# Approximate values from a learned model

We ran ML-r²SCAN+U on EuCaVF6 (R3) (at 300 K) and found that its κL (isotopically pure) is 2.08 W/mK.

We ran ML-r²SCAN+rVV10 on ZrMnZn2Se5 (Cmc2_1, No. 36) (temperature: 300 K) and found that its κL (isotopically pure) is 1.95 W/mK.

When NiMgBaO3 (Pnn2, No. 34) (temperature: 300 K) is calculated with ML-r2SCAN, the κL (isotopically pure) is 2.86 W/mK.

We ran ML-r2SCAN on Mg2LiRbAs2 (P4/nmm, No. 129) (temperature: 300) and found that its mean κ_lat at 300 K with no phonon–isotope scattering (r2SCAN phonon BTE) is 3.9 W/mK.

When Ba2HgTe3 (Pnma) (at 300 K) is calculated with ML-r2SCAN, the κL (isotopically pure) is 0.61 W/mK.

When ZnGa2S4 (P-31m) (temperature: 300) is calculated with ML-r2SCAN, the mean κ_lat at 300 K with no phonon–isotope scattering (r2SCAN phonon BTE) is 5.9 W/mK.

When FeZnON (Pmc2_1, No. 26) (temperature: 300 K) is calculated with ML-r2SCAN, the κL (isotopically pure) is 24.7 W/mK.

When UHoO3 (Pnma, No. 62) (temperature: 300 K) is calculated with ML-r²SCAN+U, the κL (isotopically pure) is 3.16 W/mK.

When GaLuO2Te (Cmc2_1, No. 36) (temperature: 300 K) is calculated with ML-r2SCAN, the κL (isotopically pure) is 6.4 W/mK.

When HgNaPO4 (P-42_1m, No. 113) (temperature: 300 K) is calculated with ML-r²SCAN+rVV10, the κL (isotopically pure) is 2.21 W/mK.

We ran ML-r2SCAN on Hg2GeS4 (I-42m, No. 121) and found that its mean κ_lat at 300 K with no phonon–isotope scattering (r2SCAN phonon BTE) is 0.69 W/mK.

When Sn3Sr2O8 (C2/m, No. 12) (temperature: 300 K) is calculated with ML-r2SCAN, the κL (isotopically pure) is 9.2 W/mK.

When VCaCsO4 (P2_1/m, No. 11) (temperature: 300 K) is calculated with ML-r2SCAN, the κL (isotopically pure) is 0.96 W/mK.

We ran ML-r2SCAN on KAs3O8 (P-3, No. 147) and found that its mean κ_lat at 300 K with no phonon–isotope scattering (r2SCAN phonon BTE) is 2.71 W/mK.

When Np3PuBa4O14 (Imma, No. 74) (temperature: 300 K) is calculated with ML-r²SCAN+U, the κL (isotopically pure) is 1.78 W/mK.

We ran ML-r2SCAN on TiBa8Ge7N16 (C2/c, No. 15) (temperature: 300 K) and found that its κL (isotopically pure) is 1.55 W/mK.